Calculated results with some random noise added

Si2N2O (Cmc21), N on O's site next to N on O's site by approximate HSE06 => (2+/+) defect level above the top of the valence band 0.63 eV
diamond-cubic Ge (Fd-3m), Al on Ge's site next to S on Ge's site by approximate HSE06 => (+/0) defect level above the top of the valence band 0.41 eV
w-AlN, Cd-on-Al substitution by approximate HSE06 => (+/0) defect level above the top of the valence band 0.41 eV
monoclinic HfO2 (P21/c), F on O's site next to a vacancy of O by approximate HSE06 => (3+/2+) defect level above the top of the valence band 3.12 eV
cubic In₂O₃, defect pair of a Zn-on-In substitution and a Zn-on-In substitution by approximate HSE06 (remark: the host may rearrange around Zn_In–Zn_In(+2); the host may rearrange around Zn_In–Zn_In(+1)) => (2+/+) defect level above the top of the valence band -0.42 eV
beta-Ga₂O₃, defect pair of a Hf-on-Ga substitution and a vacant O site by approximate HSE06 (remark: at or just beyond a band edge in HSE06) => (+/0) defect level above the top of the valence band 5.01 eV
ordered Hf₀.₅Zr₀.₅O₂ (Pc), defect pair of a Sr-on-Hf substitution and a Ta-on-Hf substitution, an ordered alloy by approximate HSE06 => (2-/3-) defect level above the top of the valence band 4.67 eV
zinc blende GaAs, defect pair of a Ga-on-As antisite defect and an O-on-As substitution by approximate HSE06 => (+/0) defect level above the top of the valence band 0.33 eV
MgO (Fm-3m), B on Mg's site by approximate HSE06 (remark: some electrons of B_Mg(-2) may be the host's own) => (-/2-) defect level above the top of the valence band 6.66 eV
α-Al2O3 (R-3c), La on Al's site by approximate HSE06 => (2+/+) defect level above the top of the valence band 0.46 eV
monoclinic ZrO₂ (P2₁/c), defect pair of a Mg-on-Zr substitution and an Y-on-Zr substitution by approximate HSE06 => (-/3-) defect level above the top of the valence band 1.3 eV
zinc blende GaP (F-43m), defect pair of a Cd-on-Ga substitution and a vacant P site by approximate HSE06 => (2+/0) defect level above the top of the valence band 0.21 eV